Q: What does ML-r²SCAN give for amorphous 35.8Ta2O5-54SiO2-10.2Ga2O3 (mol%) (remark: a learned potential made the glass)?
A: The static dielectric constant is 9.6.

Q: What does ML-r²SCAN give for amorphous 30.1Nb2O5-52.9TiO2-16.9Ta2O5 (mol%) (remark: a learned potential made the glass)?
A: The static dielectric constant is 24.8.

Task: estimate the ML-r²SCAN result for amorphous 82.4SiO2-8.2B2O3-4.7P2O5-4.7Sc2O3 (mol%) (remark: a learned potential made the glass).
Answer: static dielectric constant 4.30

Q: What does ML-r²SCAN give for a-B44N46H10 (2.975 g/cm3) (remark: a learned potential made the glass)?
A: The static dielectric constant is 7.9.

Q: What does ML-r²SCAN give for amorphous 73.9Ta2O5-26.1BaO (mol%) (remark: a learned potential made the glass)?
A: The static dielectric constant is 18.2.

Task: estimate the ML-r²SCAN result for a-Si0.59B0.26Ba0.15O1.23N0.327 (remark: a learned potential made the glass).
Answer: static dielectric constant 6.49

Q: What does ML-r²SCAN give for amorphous 72Ta2O5-20Nb2O5-8La2O3 (mol%) (remark: a learned potential made the glass)?
A: The static dielectric constant is 20.2.

Q: What does ML-r²SCAN give for amorphous 61SiO2-22BaO-17TiO2 (mol%) (remark: a learned potential made the glass)?
A: The static dielectric constant is 8.5.

Task: estimate the ML-r²SCAN result for amorphous 55.7HfO2-35SiO2-9.3Nb2O5 (mol%) (remark: a learned potential made the glass).
Answer: static dielectric constant 12.5

Task: estimate the ML-r²SCAN result for amorphous 71.3TeO2-14.9Al2O3-13.8SnO2 (mol%) (remark: a learned potential made the glass).
Answer: static dielectric constant 14.8

Q: What does ML-r²SCAN give for amorphous Se55Zn30In15 oxide (remark: a learned potential made the glass)?
A: The static dielectric constant is 10.2.

Q: What does ML-r²SCAN give for amorphous Nb59Zr14Si14Ge13 oxynitride with 95% N (remark: a learned potential made the glass)?
A: The static dielectric constant is 25.4.

Task: estimate the ML-r²SCAN result for amorphous 63.9SnO2-17Ga2O3-12.2In2O3-6.8Al2O3 (mol%) (remark: a learned potential made the glass).
Answer: static dielectric constant 13.7

Q: What does ML-r²SCAN give for amorphous Zn63Hf26Si11 oxide (remark: a learned potential made the glass)?
A: The static dielectric constant is 13.8.

Task: estimate the ML-r²SCAN result for amorphous 41.8Al2O3-29.8GeO2-28.4SiO2 (mol%) (remark: a learned potential made the glass).
Answer: static dielectric constant 7.41

Task: estimate the ML-r²SCAN result for a-As48Te42Se10 (remark: a learned potential made the glass).
Answer: static dielectric constant 21.8